crystal, space group, system, functional, remark, result
amorphous Si₀.₆₆Al₀.₁₈La₀.₁₆O₀.₇₆₇N₀.₇₀₈, -, -, ML-r2SCAN+rVV10, a learned potential made the glass, elastic modulus (E) 138 GPa
C₈Hf₃Mo₃Ta₃, #157, -, ML-r²SCAN, -, ΔEf -0.64 eV/atom
Mg in W at 850 K, -, -, ML-r²SCAN, -, Gibbs free energy of grain boundary segregation -0.73 eV
LaAg2SnSi, I4mm, (100) surface, ML-r²SCAN, -, surface energy γ 1.00 J m⁻²
B₇CoN₈Ni₈Y₇, #6, "Ni and B on each other's sites, charge: 0", ML-r²SCAN, -, E_f (close antisite pair) 1.56 eV
amorphous (ZrO₂)₀.₄₆₅(SnO₂)₀.₃₇₂(In₂O₃)₀.₁₆₃, -, -, ML-r2SCAN+rVV10, a learned potential made the glass, formation energy -2.54 eV/atom
Nb₆O₁₁Ru₃, #12, -, ML-r2SCAN+U, -, shear modulus μ 100 GPa
Ti, #194, dilute Ru solute, ML-r²SCAN, -, E_sol relative to the pure solute element -0.23 eV